Predictions of a model fitted to DFT for materials that may not exist.

ML-HSE06 run on BaEu2PdO5 (P4/mbm) finished: clamped-ion dielectric permittivity ε(∞) = 5.01
ML-r2SCAN run on Zn2SnGeAs4 (P1) finished: high-frequency dielectric constant ε_∞ (r2SCAN) = 13.5
ML-r2SCAN run on ordered Hg0.5Cd0.5Te (#160) finished: high-frequency dielectric constant ε_∞ (r2SCAN) = 11.0
ML-r²SCAN and r²SCAN+rVV10 run on As2 Ca2 O1 Sr2 (#139) finished: clamped-ion dielectric permittivity ε(∞) = 6.76
ML-HSE06 run on B1 Fe1 Mg1 O4 (#62) finished: clamped-ion dielectric permittivity ε(∞) = 3.71
ML-HSE06 run on K1 Nd1 O4 Ti1 (#129) finished: clamped-ion dielectric permittivity ε(∞) = 3.79
ML-HSE06 run on Hf5 Mo3 O19 (#2) finished: clamped-ion dielectric permittivity ε(∞) = 4.31
ML-r2SCAN run on ordered Ba0.75Ca0.25O (#38) finished: clamped-ion dielectric permittivity ε(∞) = 3.87
ML-HSE06 run on lanthanum scandium borate (#155) finished: clamped-ion dielectric permittivity ε(∞) = 3.28
ML-r²SCAN and r²SCAN+rVV10 run on magnesium difluoride (#166) finished: clamped-ion dielectric permittivity ε(∞) = 1.91
ML-r2SCAN run on La3 O13 Pa1 Th3 (#62) finished: high-frequency dielectric constant ε_∞ (r2SCAN) = 4.53
ML-r2SCAN run on Al2 C6 Mg1 Si4 (#164) finished: high-frequency dielectric constant ε_∞ (r2SCAN) = 6.85
ML-HSE06 run on Ca2 O6 V1 Y1 (#14) finished: clamped-ion dielectric permittivity ε(∞) = 4.81
ML-HSE06 run on Ge1 O4 Ta1 (#15) finished: clamped-ion dielectric permittivity ε(∞) = 4.56
ML-r²SCAN+U and HSE06 run on YFe(AsO4)2 (I-4m2) finished: clamped-ion dielectric permittivity ε(∞) = 3.95
ML-r²SCANh run on Dy1 O4 Sb1 (#141) finished: clamped-ion dielectric permittivity ε(∞) = 3.48
ML-r2SCAN run on As4 Ca3 Ge2 (#14) finished: high-frequency dielectric constant ε_∞ (r2SCAN) = 10.3
ML-r2SCAN run on NaCaF3 (Pnma) finished: clamped-ion dielectric permittivity ε(∞) = 1.96
ML-r2SCAN run on As1 H1 S2 (#33) finished: high-frequency dielectric constant ε_∞ (r2SCAN) = 5.08
ML-r2SCAN run on Nb3Cu3Bi4C3O21 (P21/c) finished: high-frequency dielectric constant ε_∞ (r2SCAN) = 5.55
ML-r²SCAN and r²SCAN+rVV10 run on selenium disulphide (#4) finished: clamped-ion dielectric permittivity ε(∞) = 5.94
ML-HSE06 run on Nd4 O12 Sc3 Y1 (#2) finished: clamped-ion dielectric permittivity ε(∞) = 4.16
ML-r2SCAN run on O3 S1 Y3 (#148) finished: clamped-ion dielectric permittivity ε(∞) = 6.22
ML-r2SCAN run on AlGaP2 (Cm) finished: high-frequency dielectric constant ε_∞ (r2SCAN) = 8.3
ML-r2SCAN run on Bi3 Nb1 O7 (#20) finished: high-frequency dielectric constant ε_∞ (r2SCAN) = 6.42
ML-r²SCAN and r²SCAN+rVV10 run on Sn1 Sr2 Te3 (#71) finished: clamped-ion dielectric permittivity ε(∞) = 9.7
ML-HSE06 run on O16 Rh4 Sb3 Ta1 (#2) finished: clamped-ion dielectric permittivity ε(∞) = 5.68
ML-r2SCAN run on Ca2 O8 Ti3 (#166) finished: clamped-ion dielectric permittivity ε(∞) = 4.56
ML-r²SCAN and r²SCAN+rVV10 run on La(NO3)3 (P21/c) finished: clamped-ion dielectric permittivity ε(∞) = 2.67
ML-r2SCAN run on Ag3 Au1 S2 (#166) finished: high-frequency dielectric constant ε_∞ (r2SCAN) = 6.32
ML-HSE06 run on F8 Ga2 Mg1 (#15) finished: clamped-ion dielectric permittivity ε(∞) = 2.03
ML-r2SCAN run on monoclinic double perovskite Sr2HoNbO6 finished: clamped-ion dielectric permittivity ε(∞) = 4.26